Machine-learning estimates, not calculations

TaN (P-6m2), W on N moving with a neighbouring V_N, WC-type / estimated r2SCAN / hopping barrier for long-range diffusion: 4.84 eV
wurtzite AlN, Sc on Al's site next to Y on Al's site / estimated HSE06 (remark: shallow levels aren't counted) / energy of the +1/0 transition below the conduction band bottom: 5.43 eV
silicon, germanium on the silicon site beside chlorine on the silicon site / ML-predicted HSE06 (remark: shallow levels aren't counted) / thermodynamic charge transition level (+2/+1) from the valence band: 0.53 eV
Ag (Fm-3m), La(Ag) diffusing via V(Ag), fcc / estimated r2SCAN / hopping barrier for long-range diffusion: 0.96 eV
diamond-cubic Ge (Fd-3m), Sb replacing a Ge atom paired with interstitial Mn / surrogate HSE06 (remark: shallow levels aren't counted) / ε(+2/+1) − E_V: 0.36 eV
h-BN (P63/mmc), V_B-Cl_i pair / estimated HSE06 / binding energy (positive if they attract) (v_B(0) + Cl_i(+1) → v_B–Cl_i(+1)): 3.89 eV
4H-SiC, nearest-neighbor pair of a Li interstitial and a C atom occupying a Si site / surrogate HSE06 / energy released by the reaction C_Si(0) + Li_i(-1) → C_Si–Li_i(-1): 1.36 eV
zinc-blende InP, complex of an extra C atom between lattice sites and the F-on-P substitution at nearest-neighbour separation / ML-HSE06 (remark: shallow levels aren't counted) / transition level for +2/+1 relative to the VBM: 0.4 eV